Approximate values from a learned model for real and hypothetical materials:

ML-r²SCAN+rVV10 with HSE06 band edges run on tetragonal BaTiO3(110) with a Ti3Al(0001) overlayer (remark: this method failed a lab check) finished: electron barrier = 0.0 eV
ML-r²SCAN+rVV10 with HSE06 band edges run on cubic ZnS(110) with a tetragonal MoO2(001) overlayer (remark: this method failed a lab check) finished: electron barrier = 1.6 eV
ML-r²SCAN+rVV10 with HSE06 band edges run on Pm-3m TbZn(110) on Fm-3m RbI(100) (remark: this method failed a lab check; 4f levels left out) finished: electron barrier = 0.9 eV
ML-r²SCAN+rVV10 with HSE06 band edges run on Fddd TiSi2(111) on F-43m AlP(110) (remark: this method failed a lab check) finished: electron barrier = 0.6 eV